# Neural-network predictions for materials that may not exist (not calculations)

Calculations on the Ir–Pd exchange defect in Ti2Ir9Pd (space group P4/mmm, #123) (charge: 0) with ML-DFT (r2SCAN) yield an energy required to interchange two atoms on nearby lattice sites of -0.30 eV.

With ML-DFT (r2SCAN), we obtain for the Ag–La exchange defect in LaAgO2 (space group P6_3/mmc, #194) (charge: 0) an energy required to interchange two atoms on nearby lattice sites of 3.33 eV.

With ML-DFT (r2SCAN), we obtain for the Os–Sc exchange defect in ScOsP (space group P-62m, #189) (charge: 0) an energy required to interchange two atoms on nearby lattice sites of 3.57 eV.

Calculations on the Y–B exchange defect in YCoB2O6 (space group P2_12_12_1, #19) (charge: 0) with ML-r2SCAN+U yield an energy required to interchange two atoms on nearby lattice sites of 4.40 eV.

Calculations on La and Co on each other's sites in La3AlCo15 (space group P6/mmm) (charge: 0) with ML-DFT (r2SCAN) yield an energy required to interchange two atoms on nearby lattice sites of 2.50 eV.

With ML-DFT (r2SCAN), we obtain for the As–Se exchange defect in SeAs (space group Pbca, #61) (charge: 0) an energy required to interchange two atoms on nearby lattice sites of 1.13 eV.

With ML-DFT (r2SCAN), we obtain for the La–Ag exchange defect in LaAgSbO (space group P4/nmm, #129) (charge: 0) an energy required to interchange two atoms on nearby lattice sites of 4.79 eV.

With ML-r2SCAN+rVV10, we obtain for the Cu–Sb exchange defect in YCuSb2 (space group P4/nmm, #129) (charge: 0) an energy required to interchange two atoms on nearby lattice sites of 2.87 eV.

Calculations on V and Cr on each other's sites in V9Cr3Ge5Se24 (space group R3) (charge: 0) with ML-DFT (r2SCAN) yield an energy required to interchange two atoms on nearby lattice sites of 0.18 eV.

With ML-DFT (r2SCAN), we obtain for the B–Bi exchange defect in LaAl2Bi2B3O12 (space group R-3, #148) (charge: 0) an energy required to interchange two atoms on nearby lattice sites of 4.63 eV.

With ML-DFT (r2SCAN), we obtain for Sm and Ru on each other's sites in SmRu2 (space group P63/mmc) (charge: 0) an energy required to interchange two atoms on nearby lattice sites of 2.78 eV.

Calculations on the Y–Co exchange defect in YCo4Sn2Ge4 (space group I-42m, #121) (charge: 0) with ML-DFT (r2SCAN) yield an energy required to interchange two atoms on nearby lattice sites of 3.70 eV.